Surrogate-model predictions

surrogate DFT-HSE06 gives a defect pair of boron at the aluminum position and silicon at the aluminum position in corundum (Al$_2$O$_3$) an association energy for Fermi level in the middle of the gap (energy cost of separating the pair) of 0.32 eV.